Values estimated by a neural network for possibly hypothetical materials (not first-principles results).

ML-r²SCAN run on Cr3Ga on Cd2SeTe(001) finished: energy per unit interface area = 1.50 J/m²
ML-r²SCAN run on CuAl–H-terminated diamond (110) interface finished: energy per unit interface area = 0.53 J/m²
ML-r²SCAN run on CaBi2 on Ge(111) finished: energy per unit interface area = 0.04 J/m²
ML-r²SCAN run on ZrPd3–InAs (110) interface finished: energy per unit interface area = 0.93 J/m²
ML-r²SCAN run on Ru2Si–α-Ga2O3 (11-20) interface finished: energy per unit interface area = 0.91 J/m²
ML-r²SCAN run on TiPt8 on AlP(001) finished: energy per unit interface area = -0.16 J/m²
ML-r²SCAN run on Nb3Se4 on AlGaN2(0001) finished: energy per unit interface area = 1.44 J/m²
ML-r²SCAN run on Ni on Si(110) finished: energy per unit interface area = -1.51 J/m²